Compound; Space group; Theory; Single-crystal elastic constant C12 [GPa]
CaAu2S4 (calcium gold sulfide); I4_1/a, tetragonal; ML-DFT-r2SCAN; 40